- Ir₂S₃O (Cc): ML-r2SCAN electronic contribution to the dielectric constant from r2SCAN 16.6
- FePt₅ (Cmmm): ML-PBEsol ρ(300 K) 11.9 uOhm cm
- H₁₃C₁₁O₂ (P1̄): ML-r2SCAN+rVV10 estimated energy band gap 2.72 eV
- Ba₃Mg₆As₂P₄ (C2/m): ML-r2SCAN+rVV10 hole effective mass 0.70 mₑ